Estimates for ideal, clean interfaces

When Pm-3m PrCd(110) on P63/mmc Nb2GaC(0001) is calculated with ML-estimated r²SCAN+rVV10, the interface separation energy is 3 J m-2.
When C2/c Ta6S(10-1)/R-3m CaCN2(01-12) is calculated with ML-estimated r²SCAN+rVV10 (remark: this method failed a lab check: work of separation), the interface separation energy is 1.1 J m-2.
When P63/mmc PdTe(10-10) on F-43m ZnSe(110) is calculated with ML-estimated r²SCAN+rVV10 (remark: this method failed a lab check: work of separation), the interface separation energy is 0.6 J m-2.
We ran ML-estimated r²SCAN+rVV10 on Fm-3m ScAs(100)/Fd-3m ScNi2(100) and found that its interface separation energy is 2.2 J m-2.
When P63/mmc Na3P(10-10)/Pnna SnWO4(010) is calculated with ML-estimated r²SCAN+rVV10, the interface separation energy is 1.1 J m-2.
We ran ML-estimated r²SCAN+rVV10 on I4/mmm Hf3Te2(001)/Fm-3m HfO2(111) (remark: this method failed a lab check: work of separation) and found that its interface separation energy is 0.4 J m-2.
We ran ML-estimated r²SCAN+rVV10 on Fm-3m Al(110)/I4/mcm CuAl2(101) and found that its interface separation energy is 1.9 J m-2.
When P-62m TaN(10-11)/Pm-3m FeNi3(110) is calculated with ML-estimated r²SCAN+rVV10, the interface separation energy is 3.3 J m-2.
We ran ML-estimated r²SCAN+rVV10 on Fm-3m Al(100)/Pm-3m Sr3BiN(100) (remark: this method failed a lab check: work of separation) and found that its interface separation energy is 1.3 J m-2.
When I-42d CdSnP2(110) on I-42d ZnGeAs2(110) is calculated with ML-estimated r²SCAN+rVV10, the interface separation energy is 1.6 J m-2.
We ran ML-estimated r²SCAN+rVV10 on F-43m LiZnN(110) on Pnma Ca2Ge(100) and found that its interface separation energy is 1.4 J m-2.
When Cmcm SrSn(010) on P-6m2 MoP(10-11) is calculated with ML-estimated r²SCAN+rVV10, the interface separation energy is 1.6 J m-2.
When Fd-3m LuIr2(100)/P4/mbm Hf3Ge2(100) is calculated with ML-estimated r²SCAN+rVV10, the interface separation energy is 4.6 J m-2.
When Zn(0001) on Ti5Si3(10−10) (Mn5Si3 structure) is calculated with ML-estimated r²SCAN+rVV10 (remark: this method has passed no lab check, and failed one on pairs that react), the work of interfacial separation per unit area is 2.1 J m-2.
We ran ML-estimated r²SCAN+rVV10 on Pm-3m ScAl3(110)/Fm-3m MgO(100) (remark: this method failed a lab check: work of separation) and found that its interface separation energy is 1 J m-2.
When Pm-3m MgPd(110)/I4/mmm TiAl3(112) is calculated with ML-estimated r²SCAN+rVV10, the interface separation energy is 2.8 J m-2.